This document contains no calculations or measurements, only machine-learned estimates of what each named method would give. Some random noise has been added.

The ML-predicted r2SCAN functional places the segregation energy (best interface site versus semiconductor bulk, negative values favour pile-up) for one Cu atom in an interstitial position placed at the NiSi (MnP type)-on-SiGe(110) interface (remark: an idealized interface) at -1.7 eV.
Evaluating the relaxed separation work (lower of the values for leaving the impurity on the film or on the substrate) for spinel-type ZnAl2O4(001) covered first with C at 1.29 monolayer coverage and then with Sn(100) (remark: not checked against measurements) with ML-predicted r2SCAN gives 0.4 J/m2.
Modelling the In(101)/Si2N2O(010) (sinoite structure) interface after the addition of 12.8 atoms of H per square nanometre (remark: this method failed its lab check) with ML-predicted r2SCAN+rVV10, one finds that the film-substrate work of separation (including relaxation, with the impurity remaining on the surface where it is more stable) is about 0.5 J/m².
Here the pairing energy (isolated neutral defects minus neutral pair, positive if bound) for vanadium at a site normally held by Si immediately neighbouring interstitial Ag in α-quartz SiO2 is given by ML-predicted HSE06 as about 1.4 eV.
System: a vacancy decorated with one Te and three In on adjacent substitutional sites in Si; functional: ML-predicted HSE06; full dissociation energy (cost of separating the cluster into a vacancy and individual dopants, all neutral): 7.3 eV.
Entry for B at a site normally held by Si as a nearest neighbour of one vanadium atom in place of a host Hf atom in hafnon, HfSiO4: ML-predicted HSE06 association energy (energy released on pairing, with all species neutral) = about 5.6 eV.
The predicted work of separation (relaxed, with the impurity staying on whichever surface gives the lower energy) for an overlayer of K(110) on TaN-ended tungsten carbide-type TaN(10-11) with 4.9 atoms/nm² of F at the buried interface (remark: not checked against measurements), using ML-predicted r2SCAN, is 0.8 J/m2.
